Surrogate-model predictions

compound, functional, remark, work per unit area to separate the interface into two free surfaces [J/m²]
bcc potassium(111) on top of hexagonal silver cobalt oxide (0001), ML-r2SCAN+rVV10, this method failed a lab check: work of separation, 2.2
orthorhombic niobium monoboride (001) on top of antifluorite diiridium phosphide (110), ML-r2SCAN+rVV10, -, 4.3
P63/mmc Hf2S(0001) on Fm-3m SrCl2(111), ML-r2SCAN+rVV10, this method failed a lab check: work of separation, 0.7
rhombohedral strontium nitride iodide (0001) on top of orthorhombic osmium diphosphide (010), ML-r2SCAN+rVV10, -, 0.4